{"compound": "Zn11CoW12S48", "space_group": "No. 5", "method": "ML-r2SCANh", "estimated energy band gap [eV]": 1.27}
{"compound": "CsTmS2", "space_group": "No. 166", "method": "ML-r2SCAN+rVV10", "remark": "4f levels left out", "estimated energy band gap [eV]": 2.40}
{"compound": "Zr2FN", "space_group": "No. 194", "method": "ML-r²SCAN", "estimated energy band gap [eV]": 0.00}
{"compound": "CrNb2Se4", "space_group": "No. 12", "method": "ML-r²SCAN", "estimated energy band gap [eV]": 0.00}
{"compound": "La4CoSn2", "space_group": "No. 11", "method": "ML-r²SCAN", "estimated energy band gap [eV]": 0.00}
{"compound": "Sr8Bi3SbTe2", "space_group": "P1", "method": "ML-r2SCAN+rVV10", "estimated energy band gap [eV]": 1.34}
{"compound": "Cs8SiNi2Te8S3", "space_group": "No. 1", "method": "ML-r2SCAN+rVV10", "estimated energy band gap [eV]": 0.74}
{"compound": "Ba3SrSn2O6", "space_group": "No. 164", "method": "ML-r²SCAN", "estimated energy band gap [eV]": 2.23}
{"compound": "B6H5P5", "space_group": "No. 9", "method": "ML-r2SCAN+rVV10", "estimated energy band gap [eV]": 2.53}
{"compound": "Mn3Pt2N", "space_group": "No. 213", "method": "ML-r²SCAN", "estimated energy band gap [eV]": 0.00}
{"compound": "K4YPoSeBr3", "space_group": "No. 129", "method": "ML-r2SCAN+rVV10", "estimated energy band gap [eV]": 1.98}
{"compound": "SrAg2HgF8", "space_group": "No. 10", "method": "ML-r2SCAN+U", "estimated energy band gap [eV]": 0.83}
{"compound": "MgP3", "space_group": "Im-3m", "method": "ML-r2SCAN+rVV10", "estimated energy band gap [eV]": 0.00}
{"compound": "Mn6Al4B16C", "space_group": "No. 109", "method": "ML-r²SCAN", "estimated energy band gap [eV]": 0.00}
{"compound": "MnPtAu", "space_group": "No. 139", "method": "ML-r²SCAN", "estimated energy band gap [eV]": 0.00}
{"compound": "Ba9V2Bi4RhO25", "space_group": "No. 147", "method": "ML-r2SCANh", "estimated energy band gap [eV]": 1.09}